Approximate values: calculated results with some random noise added.

The table lists the approximate r²SCAN interface segregation energy E_seg with respect to bulk Si for a substitutional As impurity (Ge or Si site) at the Si0.5Ge0.5-on-Si(001) interface (1.69×10¹⁴ per cm²) (remark: the alloy is an ordered stand-in) as 0.01 eV.
The approximate HSE06 interface segregation energy E_seg with respect to bulk Ge for interstitial O at the Ge/Si(001) interface (1.69×10¹⁴ per cm²) (remark: a nearly equal site gives another shift) is -1.70 eV.
Based on approximate r²SCAN, the ΔE_seg (AlAs bulk → interface) for Si in place of Al or Ga at the interface of AlAs on GaAs(001) (1.56×10¹⁴ per cm²) is estimated at about 0.0 eV.
In approximate HSE06, the ΔE_seg (AlAs bulk → interface) associated with Si in place of Al or Ga at the interface of AlAs on GaAs(001) (1.56×10¹⁴ per cm²) is -0.01 eV.
We report the approximate r²SCAN ΔE_seg (In0.5Ga0.5P bulk → interface) for substitutional Mn on the Al, Ga or In site at the In0.5Al0.5P/In0.5Ga0.5P(001) heterointerface (1.55×10¹⁴ per cm²) as about 0.10 eV.
Within approximate r²SCAN, the interface segregation energy E_seg with respect to bulk Ge for substitutional N on Ge or Si sites at the Ge/Si(111) interface (1.95×10¹⁴ per cm²) (remark: another sort of site lies lower) comes to -0.6 eV.
At the approximate r²SCAN level, the ΔE_seg (GaN bulk → interface) for Fe substituting for Al or Ga at the Al0.25Ga0.75N/GaN(0001) interface (2.85×10¹⁴ per cm²) is -0.03 eV.
The approximate HSE06 interface segregation energy E_seg with respect to bulk Ge for In in place of Ge or Si at the interface of Ge on Si(001) (1.69×10¹⁴ per cm²) is about 0.10 eV.
Using approximate r²SCAN, we find that the ΔE_seg (Al0.5Ga0.5As bulk → interface) for C replacing As at the interface between Al0.5Ga0.5As and the GaAs(001) substrate (1.56×10¹⁴ per cm²) is -0.07 eV.
With the approximate HSE06 functional, the interface segregation energy E_seg with respect to bulk Ge for Se in place of Ge at the interface of GaAs on Ge(110) (1.46×10¹⁴ per cm²) works out to about -0.42 eV.
The ΔE_seg (Si0.5Ge0.5 bulk → interface) that approximate HSE06 assigns to the Li interstitial at the interface between Si0.5Ge0.5 and the Si(111) substrate (1.95×10¹⁴ per cm²) (remark: the alloy is an ordered stand-in) is about -0.05 eV.
The short answer is that the approximate r²SCAN ΔE_seg (Al0.25Ga0.75As bulk → interface) for Se replacing As at the interface between Al0.25Ga0.75As and the GaAs(001) substrate (1.56×10¹⁴ per cm²) is about 0.0 eV.
Going by approximate r²SCAN, the interface segregation energy E_seg with respect to bulk Si for a substitutional C impurity (Ge or Si site) at the Si0.75Ge0.25-on-Si(110) interface (1.19×10¹⁴ per cm²) (remark: the alloy is an ordered stand-in) should be -0.05 eV.
If you need the ΔE_seg (Si0.75Ge0.25 bulk → interface) for Al in place of Ge or Si at the interface of Si0.75Ge0.25 on Si(110) (1.19×10¹⁴ per cm²) (remark: the alloy is an ordered stand-in), approximate HSE06 gives about -0.04 eV.
For reference, the approximate HSE06 interface segregation energy E_seg with respect to bulk Ge for interstitial Li at the Ge/Si0.25Ge0.75(001) interface (1.59×10¹⁴ per cm²) (remark: the alloy is an ordered stand-in) is about 0.0 eV.
For a system consisting of O replacing N at the interface between In0.25Ga0.75N and the GaN(0001) substrate (2.85×10¹⁴ per cm²), the approximate HSE06 ΔE_seg (In0.25Ga0.75N bulk → interface) is 0.05 eV.
Turning to Te replacing P at the interface between In0.5Al0.5P and the In0.5Ga0.5P(001) substrate (1.55×10¹⁴ per cm²), the approximate HSE06 ΔE_seg (In0.5Al0.5P bulk → interface) amounts to -0.1 eV.
The approximate r²SCAN value of the ΔE_seg (AlAs bulk → interface) for O replacing As at the interface between AlAs and the GaAs(001) substrate (1.56×10¹⁴ per cm²) (remark: a nearly equal site gives another shift) is -0.04 eV.
